Properties predicted by machine learning for materials that may not exist (not simulated directly)

Formula  Symmetry  System  Theory  Energy to exchange two nearby atoms [eV]
Co3 Mn2 S10 Zn5  #73  Zn_S–S_Zn double antisite, charge: 0  ML-DFT (r2SCAN)  4.49
Na2S3 (disodium trisulfide)  #2  S_Na–Na_S double antisite, charge: 0  ML-DFT (r2SCAN)  2.11
Al3 C5 La3  #194  Al_La–La_Al double antisite, charge: 0  ML-DFT (r2SCAN)  4.24
Cu2CdSiS4  Pmn21  Cd and Cu on each other's sites, charge: 0  ML-DFT (r2SCAN)  0.44
Zr4GeSi3  P21/m  Ge and Si on each other's sites, charge: 0  ML-DFT (r2SCAN)  0.07
In1 P1 Ti2  #194  In_Ti–Ti_In double antisite, charge: 0  ML-DFT (r2SCAN)  3.23
Ti4SN3  P2/c  S and N on each other's sites, charge: 0  ML-DFT (r2SCAN)  2.83
Al1 F6 Tl1 Zn1  #74  Zn_Al–Al_Zn double antisite, charge: 0  ML-DFT (r2SCAN)  0.86
Ca6 Ge1 Sr5  #65  Sr_Ge–Ge_Sr double antisite, charge: 0  ML-DFT (r2SCAN)  1.39
F6 S6 Sb4 Zn3  #217  Sb_Zn–Zn_Sb double antisite, charge: 0  ML-DFT (r2SCAN)  1.92
Ag1 Bi6 Se21 Ti2 V4  #166  Ag_Bi–Bi_Ag double antisite, charge: 0  ML-r2SCAN+rVV10  0.21
Mg2 N4 Si1 Th1  #33  Si_Mg–Mg_Si double antisite, charge: 0  ML-DFT (r2SCAN)  2.11